Within ML-r2SCAN meta-GGA, HfMnSb (Pnma, orthorhombic) is found to have a bulk modulus B0 of 100 GPa.

Within ML-r2SCAN meta-GGA, MgTiPd6 (P4/mmm) is found to have a bulk modulus B0 of 166 GPa.

CdInSbTe (Pmn2_1, orthorhombic) was studied in ML-r2SCAN meta-GGA, where its bulk modulus B0 equals 41.2 GPa.

Nd2AlTiO5N (P21/m) was studied in ML-r²SCAN+rVV10, where its bulk modulus B0 equals 205 GPa.